A machine-learned model estimated all of the following values to approximate the stated functional; they are not calculations or measurements. Some random noise has been added.

With estimated HSE06, the binding energy (positive if they attract) (between neutral defects) for the Ni–C complex (Ni_Si–C_Si) in zinc blende SiGe (ordered alloy) is 0.2 eV.
If estimated HSE06 is used for the (Re_Si + Nbᵢ) complex in Si, the resulting binding energy of the complex (positive = bound) for neutral pair from neutral constituents is about 1.91 eV.
In estimated HSE06, the E$_{bind}$ for neutral defects (positive if bound) associated with the Nb$_{\mathrm{i}}$–Fe$_{\mathrm{Ge}}$ pair in zinc-blende SiGe (alloy in an ordered configuration) is 2.2 eV.
The binding energy (positive if they attract) (between neutral defects) that estimated HSE06 assigns to Hf on Ge's site next to interstitial Mn in diamond-cubic Ge (Fd-3m) is 1.2 eV.
Q: What is the estimated HSE06 binding energy (positive if they attract) (between neutral defects) for the Zn-Mo pair (Zn_Ge–Mo_Ge) in diamond-cubic germanium (Fd-3m)? A: about 0.0 eV.
As for the defect in diamond cubic silicon made by adding the Pd_i defect to a single As3V defect (remark: all defects neutral), the binding energy of the added interstitial with estimated HSE06 comes out at about 2.91 eV.
